{"compound": "Ba3Sr3HfMn2S12", "space_group": "P1", "method": "ML-HSE06", "high-frequency relative permittivity": 6.91}
{"compound": "Sr2OBr2", "space_group": "Cmc21", "method": "ML-r2SCAN and r2SCAN+rVV10", "high-frequency relative permittivity": 3.16}
{"compound": "La6RhS12", "space_group": "Pca21", "method": "ML-r2SCAN and HSE06", "high-frequency relative permittivity": 7.97}
{"compound": "InMo4Te8", "space_group": "F-43m", "method": "ML-r2SCAN and HSE06", "high-frequency relative permittivity": 13.0}
{"compound": "YGa5BiHO11", "space_group": "P31", "method": "ML-r²SCAN", "high-frequency relative permittivity": 4.12}
{"compound": "LiIn5Se8", "space_group": "C2/m", "method": "ML-r2SCAN and r2SCAN+rVV10", "high-frequency relative permittivity": 8.6}
{"compound": "Ag2Cu(SeO3)2", "space_group": "C2/m", "method": "ML-HSE06, on the structure from r2SCAN+U", "high-frequency relative permittivity": 3.86}
{"compound": "RbAlBi2O8", "space_group": "P-3m1", "method": "ML-r²SCAN", "high-frequency dielectric constant ε∞ (r2SCAN)": 3.67}
{"compound": "NaTlTa2O7", "space_group": "Imma", "method": "ML-r²SCAN", "high-frequency dielectric constant ε∞ (r2SCAN)": 5.20}
{"compound": "Ca2RuO5", "space_group": "C2/c", "method": "ML-HSE06", "high-frequency relative permittivity": 5.34}
{"compound": "Hg3Se2S", "space_group": "R-3", "method": "ML-r²SCAN", "high-frequency relative permittivity": 10.8}
{"compound": "chrysoberyl-type BeCr2O4", "method": "ML-HSE06", "high-frequency relative permittivity": 4.42}
{"compound": "TlAgMnBr4", "space_group": "P21/m", "method": "ML-HSE06", "high-frequency relative permittivity": 3.91}
{"compound": "Sr2C3O8", "space_group": "P-1", "method": "ML-r2SCAN0", "high-frequency relative permittivity": 2.36}
{"compound": "Ca3Ga2As4", "space_group": "C2/c", "method": "ML-r²SCAN", "high-frequency relative permittivity": 9.8}
{"compound": "ordered Sr0.5Ba0.5F2", "space_group": "I4/mcm", "method": "ML-r²SCAN", "high-frequency relative permittivity": 2.22}
{"compound": "Cs2ErAlO4", "space_group": "I-4", "method": "ML-PBE0", "high-frequency relative permittivity": 2.94}
{"compound": "Si21Sn3N32", "space_group": "P-3m1", "method": "ML-r²SCAN", "high-frequency dielectric constant ε∞ (r2SCAN)": 4.43}
{"compound": "Ca2MnAlS5", "space_group": "P63/m", "method": "ML-r2SCAN and r2SCAN+rVV10", "high-frequency relative permittivity": 6.96}
{"compound": "K5Mg2AlCd2F16", "space_group": "P4/mmm", "method": "ML-r²SCAN", "high-frequency dielectric constant ε∞ (r2SCAN)": 2.08}
{"compound": "BaGePb2F8", "space_group": "P-1", "method": "ML-r2SCAN and r2SCAN+rVV10", "high-frequency relative permittivity": 3.04}
{"compound": "MnP2O6", "space_group": "C2/c", "method": "ML-r2SCAN+U and HSE06", "high-frequency relative permittivity": 2.56}
{"compound": "ZnGaPS", "space_group": "P3m1", "method": "ML-r²SCAN", "high-frequency dielectric constant ε∞ (r2SCAN)": 7.22}
{"compound": "LaAl3(BO3)4", "space_group": "R32", "method": "ML-HSE06", "high-frequency relative permittivity": 3.06}